Surrogate-model predictions

face-centered cubic Ni(100)/cubic GaN(100) junction / ML-r²SCAN+rVV10 (remark: this method failed a lab check: work of separation) / interfacial work of separation: 4.36 J/m^2
cubic Laves phase ScNi2(111)/tetragonal CuGaS2(101) junction / ML-r²SCAN+rVV10 (remark: this method failed a lab check: work of separation) / interfacial work of separation: 2.51 J/m^2
bcc Ra(110)/tetragonal CuAlS2(110) junction / ML-r²SCAN+rVV10 (remark: this method failed a lab check: work of separation) / interfacial work of separation: 0.97 J/m^2
hexagonal Ta2AlC(0001)/trigonal SrMg2As2(10-11) junction / ML-r²SCAN+rVV10 (remark: this method failed a lab check: work of separation) / interfacial work of separation: 1.74 J/m^2
cubic AlSb(110)/rhombohedral Ca2AsI(10-14) junction / ML-r²SCAN+rVV10 / interfacial work of separation: 0.6 J/m^2
hexagonal Hf5Al3N(10-10)/cubic ScAl3(110) junction / ML-r²SCAN+rVV10 / interfacial work of separation: 2.52 J/m^2
tetragonal CoSn2(100)/orthorhombic ScGe2(010) junction / ML-r²SCAN+rVV10 / interfacial work of separation: 1.74 J/m^2
tetragonal Ti5Se4(100)/NaCl-type HoS(100) junction / ML-r²SCAN+rVV10 / interfacial work of separation: 0.7 J/m^2